1. AgPS (Pnma), interstitial H, in the growth that favours it most: ML-r2SCAN with HSE06 band edges (remark: further charges may be stable) defect formation energy with E_F halfway between the VBM and CBM 1.46 eV
2. sodium calcium rhodium oxide NaCa₂RhO₄ (#65), substitutional Y on the Ca site: an ML model of the study of a defect (r2SCAN, against HSE06's band edges) (remark: further charges may be stable) defect formation energy (DFE) with E_F at the center of the band gap, under defect-favoring growth conditions 0.89 eV